{"formula": "ZrPt3Si", "sg": "P4/nmm", "xc": "ML-DFT-r2SCAN", "bulk modulus K [GPa]": 217}
{"formula": "CrRh4IrGa2", "sg": "P4/mmm", "xc": "ML-DFT-r2SCAN", "plasma frequency ω_p [eV]": 2.7}
{"formula": "LiSn2As3", "sg": "Cc", "case": "Sn vacancy", "xc": "ML-r²SCAN with HSE06 band edges", "remark": "further charges may be stable", "trap level E_t − E_v (+1/0) [eV]": 0.1}
{"formula": "crystalline W3ZrN4 on amorphous ZrO2 with 4.5 O/nm² between them", "xc": "ML-DFT-r2SCAN", "remark": "a learned potential made the glass; this method failed a lab check", "effective workfunction Φ_eff [eV]": 4.4}
{"formula": "TiMn12Al2CrTc2N2", "sg": "P21/m", "xc": "ML-DFT-r2SCAN", "formation energy per atom [eV/atom]": -0.3}
{"formula": "V6Zn7Co18Si3W3", "sg": "I4mm", "xc": "ML-DFT-r2SCAN", "predicted energy gap [eV]": 0.0}
{"formula": "C17H9Cl2NO3Pb", "sg": "P-1", "xc": "ML-r²SCAN+U", "effective mass of electrons [m_0]": 6}
{"formula": "ordered Sn0.25Si0.75O2", "sg": "P3221", "xc": "ML-DFT-HSE06", "predicted energy gap [eV]": 5.7}
{"formula": "Ge3Se7", "sg": "P-1", "xc": "ML-evGW0", "predicted energy gap [eV]": 2.6}
{"formula": "TiMnRuIr", "sg": "F-43m", "case": "(110) surface", "xc": "ML-DFT-r2SCAN", "work function φ [eV]": 4.6}
{"formula": "C28H34CuN4O6", "sg": "P-1", "xc": "ML-r²SCAN+rVV10", "effective mass of electrons [m_0]": 23}
{"formula": "HgFe4Al8(101) slab", "sg": "I4/mmm", "xc": "ML-DFT-r2SCAN", "surface energy [J/m2]": 1.6}
{"formula": "SrSnGeO5(101) slab", "sg": "C2/c", "case": "from the bulk band edges", "xc": "ML-DFT-r2SCAN", "valence band maximum below the vacuum level [eV]": 7.0}
{"formula": "InP (110) (F-43m)/BaS3 (001) (P-421m), lattice match 2", "xc": "ML-r²SCAN+rVV10 with HSE06 band edges", "valence band step from BaS3 to InP [eV]": 0.8}
{"formula": "KAgSnI3Cl3", "sg": "P212121", "xc": "ML-DFT-HSE06", "predicted energy gap [eV]": 2.1}
{"formula": "film of SrHg (110) (Pm-3m) on CuGaS2 (110) (I-42d)", "xc": "ML-r²SCAN+rVV10", "remark": "this method failed a lab check", "ideal work of separation (W_sep) [J/m2]": 1.4}
{"formula": "Au (111)/Ti-ended orthorhombic perovskite-structured CaTiO3 (010)", "xc": "ML-r²SCAN+rVV10", "remark": "this method failed a lab check", "separation work [J/m2]": 0.8}
{"formula": "YSc2Rh3", "sg": "P4/mmm", "case": "(113) surface", "xc": "ML-RPBE", "ΔE_H (RPBE) [eV]": -0.7}
{"formula": "film of Ni3Ge (110) (Pm-3m) on GeTe (11-20) (R3m)", "xc": "ML-r²SCAN+rVV10", "remark": "this method failed a lab check", "ideal work of separation (W_sep) [J/m2]": 3.0}
{"formula": "NbTe45Pd2Rh14W7", "sg": "P4/mbm", "xc": "ML-r²SCAN+rVV10", "plasma frequency ω_p [eV]": 1.4}
{"formula": "Cs5V2Se6", "sg": "C2/m", "case": "Se_V, Δμ at the growth limit of lowest defect ΔH_f", "xc": "ML-r²SCAN+rVV10 with HSE06 band edges", "remark": "further charges may be stable", "formation energy for E_F in the middle of the band gap [eV]": 1.2}
{"formula": "Pb3Bi2Se6", "sg": "C2/m", "xc": "ML-r²SCAN+rVV10", "remark": "without LO-TO splitting", "highest phonon wavenumber at q = 0 (without LO–TO splitting) [cm^-1]": 168}
{"formula": "amorphous Ge31Ag22Te47", "xc": "ML-r²SCAN+rVV10", "remark": "a learned potential made the glass", "Young's modulus [GPa]": 34}
{"formula": "C22H28CoN2O10", "sg": "P-1", "xc": "ML-DFT-HSE06", "predicted energy gap [eV]": 3.5}
{"formula": "GdZn3(011) slab", "sg": "Pmmn", "xc": "ML-DFT-r2SCAN", "surface energy [J/m2]": 1.1}
{"formula": "SrGa4Se7", "sg": "Pmn21", "case": "absolute temperature 300 K", "xc": "ML-DFT-r2SCAN", "isotope-pure lattice thermal conductivity (LTC) [W/(m K)]": 0.6}
{"formula": "RhTi2Te6", "sg": "P-3m1", "xc": "ML-r²SCAN+rVV10", "formation energy per atom [eV/atom]": -0.7}
{"formula": "MnAu2S2", "sg": "R-3m", "case": "(10-11) surface", "xc": "ML-DFT-r2SCAN", "work function φ [eV]": 5.4}
{"formula": "amorphous Si19N58H13C10 at 2.765 g/cm³", "xc": "ML-DFT-r2SCAN", "remark": "a learned potential made the glass", "DC dielectric constant": 6.6}
{"formula": "Li2Se (111) (Fm-3m)/CdTe (110) (F-43m)", "xc": "ML-r²SCAN+rVV10 with HSE06 band edges", "valence band step from CdTe to Li2Se [eV]": -0.3}
{"formula": "WSr2", "sg": "Pnma", "xc": "ML-DFT-r2SCAN", "plasma frequency ω_p [eV]": 2.1}
{"formula": "Al8GeO14", "sg": "Pmc21", "xc": "ML-DFT-HSE06", "predicted energy gap [eV]": 4.8}